Learned estimates of DFT results:

| Compound | Symmetry | System | Method | Remark | Result |
|---|---|---|---|---|---|
| BiAuO₂ (bismuth gold oxide) | P6₃/mmc | at a temperature of 300 K | ML-DFT-r2SCAN | - | isotopically pure lattice thermal conductivity 6.0 W/(m K) |
| Cs3Rb3In2Bi2F18 | P1 | - | ML-DFT-HSE06 | - | electronic permittivity 2.21 |
| Pt (100)/Rb₂P₃ (011) Schottky contact | - | - | ML-r2SCAN+rVV10 with HSE06 band edges | this method failed a lab check | electron barrier 0.87 eV |
| HgZnS (56.25% Hg)–ZnCdSe (93.75% Zn) heterointerface grown on GaAs(110) | - | - | ML-HSE06 with spin–orbit coupling | this method failed a lab check | electron barrier from the first layer into the second 1.03 eV |